Q: What does ML-r2SCAN give for Al8PaLaC8 in P-1?
A: The electron effective mass m* is 0.95 mₑ.

Task: estimate the ML-r2SCAN+U result for scheelite holmium chromate(V).
Answer: electron effective mass m* 2.45 mₑ

Task: estimate the ML-r2SCAN result for InZr2TiN5 in Pnma.
Answer: electron effective mass m* 0.85 mₑ

Task: estimate the ML-r2SCAN+rVV10 result for Be2BO6N in C2.
Answer: electron effective mass m* 6.7 mₑ